Estimates, from a fitted model

# ML-estimated band gap [eV]
Rb0.98CdH0.02B3O6 = 4.12
Cr0.61Fe0.39HoO3 = 1.99
V2SeI2O11 = 2.39
Gd2TiNiO6 = 2.68
SrLi(BTe2)3 = 1.58
MgFe2.8Al1.2NiO8 = 2.03
B5Fe2Sb3Te6 = 0.87
Ag5As(Se2Br)2 (Amm2) = 1.59